Surrogate-model predictions

compound  symmetry  case  method  remark  result
zinc blende GaSb  -  Tiᵢ diffusion, net charge 0  ML-predicted r2SCAN  -  migration barrier 1.15 eV
zinc blende GaAs  F4̄3m  Ga_As-Fᵢ complex  surrogate HSE06  -  association energy (Fermi energy at the conduction band edge, > 0 is attractive) -0.44 eV
zinc blende ZnS  -  Gaᵢ diffusion, singly positive  surrogate r2SCAN  -  migration barrier 0.97 eV
ordered Hf₀.₅Zr₀.₅O₂  Pc  Mn_Zr-Na_Zr complex, an ordered alloy  ML-HSE06  -  association energy (neutral pair from neutral constituents, > 0 is attractive) 0.93 eV
α-quartz GeO₂  -  F_O-Ga_Ge complex  ML-estimated HSE06  -  association energy (neutral pair from neutral constituents, > 0 is attractive) 5.02 eV
diamond-cubic Ge  Fd3̄m  Bi_Ge-Niᵢ complex  ML-estimated HSE06  -  association energy (Bi_Ge⁺¹ + Niᵢ⁰ -> (Bi_Ge-Niᵢ)⁺¹, > 0 is attractive) -0.1 eV
zinc blende CdTe  F4̄3m  Ti_Cd-V_Cd complex  surrogate HSE06  -  association energy (neutral pair from neutral constituents, > 0 is attractive) 1.79 eV
β-Si₃N₄  -  Be_Si-V_Si complex  ML-estimated HSE06  -  association energy (Be_Si⁻¹ + V_Si⁻¹ -> (Be_Si-V_Si)⁻², > 0 is attractive) 0.62 eV
4H-SiC  -  Si-vacancy-assisted migration of Si-site Co, net charge 0  estimated HSE06  -  migration barrier 4.45 eV
sapphire (Al₂O₃)  -  Si_Al-Mnᵢ complex  ML-predicted HSE06  shallow levels aren't counted  trap depth Ec − Et (−1/−2) 0.75 eV
hexagonal BN  -  F_N-Fᵢ complex  ML-estimated HSE06  shallow levels aren't counted  donor ionization energy (+1/0) 1.11 eV
diamond-cubic C  -  C-vacancy-assisted migration of C-site Be, net charge 0  ML-estimated r2SCAN  -  migration barrier 4.81 eV
wurtzite ZnO  P6₃mc  Al_Zn-Mo_Zn complex  surrogate HSE06  -  association energy (Fermi energy at the conduction band edge, > 0 is attractive) -0.28 eV
rutile TiO2  P42/mnm  Cu on Ti's site next to interstitial vanadium (V, which isn't a vacancy)  estimated HSE06  -  association energy (neutral pair from neutral constituents, > 0 is attractive) 5.43 eV
β-Ga2O3  C2/m  Mo on Ga's site next to interstitial Na  ML-HSE06  -  association energy (Mo_Ga⁺² + Naᵢ⁺¹ -> (Mo_Ga-Naᵢ)⁺³, > 0 is attractive) -0.7 eV
diamond-cubic Si  -  Wᵢ diffusion, net charge 0  ML-r2SCAN  -  migration barrier 1.93 eV